ML estimates for possibly hypothetical materials (not simulated directly):

Calculations on CaTi<sub>2</sub>O<sub>4</sub>(001) [Cmcm] on CaHI(001) [P4/nmm] with ML-r²SCAN+rVV10 with HSE06 band edges (remark: this method failed a lab check) yield an electron Schottky barrier of 0.2 eV.
Calculations on Nb2Se3 on BeTe(001) with ML-r²SCAN with HSE06 band edges (remark: this method failed a lab check) yield an electron Schottky barrier of 2.1 eV.